ZnP2 [P43212]
functional: ML-HSE06 with spin-orbit coupling where it matters, averaged at 300 K, over all directions
avg. m_h* at the HSE06 level: 0.8 m_0

Sm2Ti2O7 [Fd-3m]
functional: ML-r²SCAN
hole mass: 1.6 m_0

CsH3PO3F [P21/c]
functional: ML-r2SCAN+rVV10
hole mass: 15 m_0

Ag2ScLaO4 [P-3m1]
functional: ML-r²SCAN
hole mass: 2.5 m_0